Calculated results with some random noise added

crystal & system & method & result \\
\hline
GaN (gallium mononitride) & manganese–cadmium defect pair (Mn_Ga–Cd_Ga) & approximate DFT-HSE06 & pair binding energy (Cd_Ga (q = -1) + Mn_Ga (q = +1) ⇌ (Cd_Ga–Mn_Ga) (q = 0), energy cost of separating the pair) 0.6 eV \\
alpha-quartz silicon(IV) oxide & hafnium–boron defect pair (Hf_Si–B_Si) & approximate DFT-HSE06 & pair binding energy (B_Si (q = 0) + Hf_Si (q = 0) ⇌ (B_Si–Hf_Si) (q = 0), energy cost of separating the pair) 0.28 eV \\